Estimated by a model fitted to DFT

[ML-predicted HSE06] zircon, ZrSiO4, N_O-Sr_Zr complex: binding energy (positive if they attract) (N_O(+4) + Sr_Zr(-1) → N_O–Sr_Zr(+3)) = 3.52 eV
[surrogate HSE06] β-Ga2O3, Al_Ga-La_Ga pair: binding energy (positive if they attract) (Fermi level at the host's own trapped hole's level) = 0.11 eV
[ML-estimated HSE06] wurtzite BeO in P63mc, La on Be's site next to P on Be's site (remark: shallow levels aren't counted): ε(+4/+2) above the valence band maximum = 2.6 eV
[surrogate HSE06] crystalline InGaZnO4, with Ga and Zn ordered in rows, nearest-neighbor pair of an O_i interstitial and a vacant indium site: binding energy of the complex formed via v_In(0) + O_i(+1) → v_In–O_i(+1) = 2.28 eV
[ML-predicted HSE06] bulk 2H-WS2, nearest-neighbor pair of Mo at a W site and Li at a W site: pair binding energy (Li_W(-3) + Mo_W(0) → Li_W–Mo_W(-3)) = -0.13 eV
[ML-estimated HSE06] o-HfO2 in Pca21, complex of a C atom occupying a Hf site and substitutional Na on the Hf sublattice (remark: shallow levels aren't counted): position of the -3/-5 level above the VBM = 4.89 eV
[ML-estimated HSE06] 4H-SiC, Ge_C-Si_C pair (remark: shallow levels aren't counted): transition level above valence band (+1/0) = 0.83 eV
[surrogate r2SCAN] GaN in P63mc, Mn migration by the interstitial mechanism, wurtzite, charge +3: migration barrier = 1.33 eV
[ML-predicted HSE06] zinc-blende InP, complex of Ga replacing a P atom and Si replacing a P atom: binding energy (positive if they attract) (Ga_P(+1) + Si_P(-1) → Ga_P–Si_P(0)) = 0.58 eV
[ML-predicted HSE06] wurtzite AlN, Co_i-H_i pair: binding energy of the complex formed via Co_i(+1) + H_i(-1) → Co_i–H_i(0) = 1.07 eV
[surrogate HSE06] zinc-blende AlAs, interstitially diffusing P in the -1 charge state: activation energy for migration = 0.99 eV
[ML-estimated HSE06] α-Al2O3 in R-3c, Be in place of one Al atom paired with La in place of one Al atom (remark: shallow levels aren't counted): charge transition level (0/-1) below the conduction band minimum = 6.37 eV
[ML-estimated HSE06] HfZrO4 in Pc, N at an O site next to a Re atom occupying a Zr site, an ordered alloy: binding energy for N_O(+3) + Re_Zr(+3) → N_O–Re_Zr(+6) = -0.78 eV
[estimated HSE06] ZrO2 in P42/nmc, N migration by the interstitial mechanism, tetragonal, charge -1: migration energy = 1.37 eV
[ML-estimated HSE06] zinc-blende GaAs, Se on As's site next to Si on As's site: binding energy (positive if they attract) (Se_As(+1) + Si_As(-1) → Se_As–Si_As(0)) = 0.28 eV
[ML-HSE06] wurtzite ZnO in P63mc, C at an O site next to Ga on the Zn site: association energy for C_O(+2) + Ga_Zn(+1) → C_O–Ga_Zn(+3) = -0.95 eV